Learned estimates of DFT results for materials that may not exist:

Crystal; Theory; Remark; Electron barrier [eV]
film of a-Y0.6Ti0.4O1.7 on In2AsP; ML-r²SCAN with hybrid band edges; "a learned potential made the glass; this method failed a lab check"; 2.44